Task: estimate the ML-DFT (r2SCAN) result for CaCu3Rh4O12 (space group Im-3).
Answer: estimated band gap 0.0 eV

Q: What does ML-hybrid DFT (HSE06) give for Ca2GeP2 (space group Cmc2_1)?
A: The optical dielectric constant is 10.

Q: What does an ML model of a dielectric-dependent hybrid + SOC give for the interface of Na0.5K0.5TaO3 with CaZrO3 on a (001) GdScO3 substrate (remark: this method failed a lab check)?
A: The valence-band offset (first layer minus the second layer) is 0.2 eV.

Q: What does ML-r²SCAN+rVV10 give for a neutral Se-site vacancy in scandium sesquiselenide (space group Fddd) (Se-rich regime)?
A: The formation enthalpy is 3.8 eV.

Q: What does ML-r²SCAN+rVV10 give for the (107) surface of K3CaO2F2 (space group Immm)?
A: The ionization potential (IP) is 2.5 eV.

Task: estimate the ML-r²SCAN+rVV10 result for GeTi3O8(1 1 0) (space group Cm).
Answer: surface energy σ 1.0 J/m2

Q: What does ML-r²SCAN+rVV10 give for Ca23.2Ge21.4O34.4N21.1 glass (remark: a learned potential made the glass)?
A: The density ρ is 3.9 g/cc.

Q: What does ML-r²SCAN+D4 give for HfAlC(21-30) (space group P6_3/mmc)?
A: The vacuum work function is 3.7 eV.